Ca0.5Pb0.5HfO3/Ba0.5Sr0.5TiO3 on PbSnO3(001); an ML model of a dielectric-dependent hybrid + SOC (remark: this method failed a lab check); hole barrier from the first layer into the second: 0.59 eV
BiScO₃/AgNbO₃ heterojunction on NaTa₀.₅Nb₀.₅O₃(001); an ML model of a dielectric-dependent hybrid + SOC (remark: this method failed a lab check); hole barrier from the first layer into the second: 0.00 eV